Estimates, from a fitted model

# ML-estimated formation enthalpy [eV atom⁻¹]; ML-estimated thermal conductivity k [W/(m K)]
BiCu₅P₃O₁₄ = -1.71 2.27
GaH₃O₃ = -1.48 3.95
HfPd2Ge = -0.81 8.3
EuSeO₄ = -2.12 3.36
LiNO2 = -1.00 2.54
Cu₀.₉₅As₀.₀₅ = 0.00 102
CuTe₆S₁₃ = -0.02 1.42
Te14Si19 = -0.12 3.61